ML estimates (not first-principles results).

* PbAsO(PO4) in P-1, calculated at 300 K: ML-DFT-r2SCAN lattice thermal conductivity along the c axis 1.44 W/m-K
* RbGa3(SO3)2F6 in P63mc, at 300 K: ML-DFT-r2SCAN lattice thermal conductivity along the c axis 0.67 W/m-K
* InCr2VO6 in R3, at 300 K: ML-r²SCAN+U lattice thermal conductivity along the c axis 13.6 W/m-K
* Ba3AlN3 in P2_1/c, calculated at 300 K: ML-DFT-r2SCAN lattice thermal conductivity along the c axis 1.31 W/m-K